Estimated by a model fitted to DFT

| compound | space group | system | theory | remark | result |
|---|---|---|---|---|---|
| fluorite CaF2 | - | nearest-neighbour configuration of an interstitial N atom and S on the F sublattice | ML-estimated HSE06 | - | binding energy (positive if they attract) (S_F(+1) + N_i(+1) → S_F–N_i(+2)) 1.98 eV |
| theta-Al2O3 | C2/m | one Ta atom in place of a host Al atom and the C-on-O substitution side by side | ML-predicted HSE06 | shallow levels aren't counted | E(+2/+1) − E_VBM 2 eV |
| wurtzite AlN | - | complex of Hf in place of one Al atom and Mn in place of one Al atom | surrogate HSE06 | - | binding energy (positive if they attract) (Hf_Al(+1) + Mn_Al(+2) → Hf_Al–Mn_Al(+3)) -1.06 eV |
| TiO2 | P42/mnm | migration of interstitial Mn, rutile, charge 0 | ML-estimated HSE06 | - | diffusion barrier 0.85 eV |
| monoclinic HfO2 | P21/c | substitutional Nb on the Hf sublattice beside a Fe_Hf substitution | surrogate HSE06 | shallow levels aren't counted | ε(+2/+1) − E_V 0.5 eV |
| 4H-SiC | - | nearest-neighbour pair of substitutional I on the C site and substitutional O on the C site | ML-estimated HSE06 | - | energy lowering upon pairing, I_C(+3) + O_C(+2) → I_C–O_C(+5) -2.01 eV |
| diamond | - | first-neighbour pair formed by Be occupying one C site and a single O interstitial | ML-estimated HSE06 | shallow levels aren't counted | transition level for -1/-2 relative to the VBM 3.88 eV |
| α-quartz SiO2 | - | nearest-neighbour pair of Zn at a site normally held by Si and one Fe atom in place of a host Si atom | estimated HSE06 | - | binding energy (positive if they attract) (Fe_Si(+1) + Zn_Si(0) → Fe_Si–Zn_Si(+1)) 1.08 eV |
| monoclinic ZrO2 | - | nearest-neighbour configuration of Ge occupying one Zr site and one N atom in an interstitial position | surrogate HSE06 | - | binding energy of the pair in charge state -2 0.74 eV |
| zinc-blende ZnTe | - | S_i carrying total charge 0 | estimated HSE06 | - | long-range migration barrier 0.67 eV |
| silicon | - | In at a Si site next to substitutional Pd on the Si sublattice | ML-predicted HSE06 | shallow levels aren't counted | 0/-1 level relative to the VBM 0.76 eV |
| β-Ga2O3 | - | first-neighbour pair formed by Sn substituting for Ga and a single Ga interstitial | ML-HSE06 | - | binding energy (positive if they attract) (between neutral defects) -0.23 eV |
| wurtzite ZnO | - | extra Cu atom between lattice sites and substitutional In on the Zn site side by side | ML-estimated HSE06 | - | binding energy (positive if they attract) (In_Zn(+1) + Cu_i(+2) → In_Zn–Cu_i(+3)) -1.1 eV |
| β-Si3N4 | - | interstitial C paired with As substituting for N at nearest-neighbour distance | ML-estimated HSE06 | shallow levels aren't counted | position of the +1/0 level above the VBM 2.04 eV |
| germanium | - | one Pd atom in place of a host Ge atom as a nearest neighbour of one Cl atom in an interstitial position | ML-predicted HSE06 | shallow levels aren't counted | E(+1/0) − E_VBM 0.23 eV |
| 2H-WS2 | P63/mmc | substitutional Re on the W sublattice beside a Mo atom occupying a W site | ML-HSE06 | - | equilibrium binding energy at the conduction band's bottom -0.15 eV |
| Cu2O | Pn-3m | Cd on Cu's site next to Mn on Cu's site | ML-predicted HSE06 | shallow levels aren't counted | +2/+1 level, VBM-referenced 0.85 eV |
| In2O3 | Ia-3 | interstitial Zr atom with charge +2, bixbyite | ML-estimated r2SCAN | - | energy barrier for diffusion (excluding formation) 1.81 eV |
| molybdenite (MoS2) | P63/mmc | nearest-neighbour pair of an empty S lattice site and the Sr_Mo substitutional defect | ML-predicted HSE06 | - | binding energy evaluated at the conduction band's bottom 0.24 eV |
| TiSi2 | - | N_Si–V_Si pair, C54 | ML-predicted r2SCAN | - | activation energy for migration 1 eV |
| wurtzite GaN | - | Cu_Ga-P_N pair | ML-predicted HSE06 | shallow levels aren't counted | (+4/+3) level measured from the valence band maximum 0.14 eV |
| MgO | Fm-3m | nearest-neighbor pair of a V_Mg vacancy and Cu at a Mg site | estimated HSE06 | shallow levels aren't counted | position of the -1/-2 level above the VBM 2.09 eV |
| SiGe, ordered as zinc blende (the real alloy is random) | - | As on Si's site next to interstitial C | estimated HSE06 | shallow levels aren't counted | transition level above valence band (+1/0) 0.51 eV |
| InGaZnO4 | - | interstitial Mn atoms in the 0 charge state, ordered crystalline | ML-predicted r2SCAN | - | kinetic barrier to long-range diffusion 0.34 eV |
| Hf0.5Zr0.5O2 in hafnia's polar orthorhombic form, with Hf and Zr in alternate (001) planes | - | nearest-neighbor pair of Ba substituting for Zr and As on the Hf site | ML-HSE06 | shallow levels aren't counted | transition level above valence band (+2/+1) 0.57 eV |
| hafnon, HfSiO4 | - | Al on Hf's site next to C on Hf's site | estimated HSE06 | - | fixed-charge binding energy for Al_Hf(0) + C_Hf(0) → Al_Hf–C_Hf(0) 0.9 eV |
| Y2O3 | Ia-3 | Cl on the O site paired with a O vacancy in the +3 charge state, bixbyite | ML-predicted r2SCAN | - | migration enthalpy 1.53 eV |
| InP | F-43m | N migration by the interstitial mechanism, zinc-blende, charge -1 | surrogate HSE06 | - | rate-limiting migration barrier 1.67 eV |
| hexagonal La2O3 | - | complex of Ni on the La site and an extra, interstitial Be atom | ML-HSE06 | - | binding energy (positive if they attract) (Ni_La(-3) + Be_i(0) → Ni_La–Be_i(-3)) 0.84 eV |